Approximate values: calculated results with some random noise added.

Within approximate HSE06, the impurity transfer energy from bulk GaN to bulk AlN for B in place of Al or Ga at the interface of AlN on GaN(0001) (2.85×10¹⁴ per cm²) comes to about 0.08 eV.
In approximate r²SCAN, the unrelaxed W_sep associated with Cu₃Sb in contact with a-Al₂O₃ (remark: a learned potential made the glass) is about 0.3 J m⁻².
Our approximate HSE06 estimate of the metastable trap depth Ec − Et (+3/+4) for a gallium atom occupying a zirconium lattice site next to a carbon atom occupying an oxygen lattice site in monoclinic zirconium oxide is 3.66 eV.
[approximate HSE06 + SOC] The energy of segregation from the bulk for wide sample 2 of an amorphous Ti₀.₅₀Si₀.₅₀ contact on Si with Se at interstitial site 2 of the film (neighbours: 3 Ti, 7 Si) is -2.4 eV.
The E_bind (Fermi level at the host's own trapped hole's level, isolated defects minus complex) that approximate HSE06 assigns to a tungsten atom occupying an indium lattice site next to an aluminum atom occupying an indium lattice site in bixbyite indium sesquioxide (Ia3̄, no. 206) is about -0.2 eV.
Using approximate HSE06, we find that the E_bind (V_O⁺² + V_O⁺² -> (V_O–V_O)⁺⁴, isolated defects minus complex) for an oxygen divacancy in ordered Hf₀.₅Zr₀.₅O₂ (Pc, no. 7, alloy in an ordered configuration) is -0.3 eV.
The short answer is that the approximate HSE06 site energy when replacing a host atom in the third silicon atomic layer, with the main interface site taken as zero for Sb in place of Si at the interface of GaP on Si(001) (1.69×10¹⁴ per cm²) is about 0.0 eV.
Approximate r²SCAN E_bind (C_Si⁰ + Ga_Si⁻¹ -> (C_Si–Ga_Si)⁻¹, isolated defects minus complex) for a gallium atom occupying a silicon lattice site next to a carbon atom occupying a silicon lattice site in low quartz (silicon dioxide): 0.36 eV.
If approximate r2SCAN+rVV10 with HSE06 band edges is used for an orthorhombic Ag₃Sn(001) contact on orthorhombic Sc₂S₃(001) (remark: this method failed a lab check: a barrier's change between two metals on one substrate), the resulting electron barrier height is 0.7 eV.
For a rhenium atom occupying a tungsten lattice site next to a chlorine atom occupying a selenium lattice site in 2H-tungsten diselenide (P6₃/mmc, no. 194), the donor ionization energy (0/+1) at the approximate HSE06 level of theory is 0.9 eV.
